ML-r²SCAN+rVV10 with HSE06 band edges gives Li-site Zn in Cs2LiGe3Sb (space group No. 198) (remark: further charges may be stable) a (0/-) charge transition level above the VBM of 1.56 eV. ML-HSE06 gives Se-site N in CuMg2AlSe4 (space group No. 121) (remark: further charges may be stable) a (0/-) charge transition level above the VBM of 0.72 eV.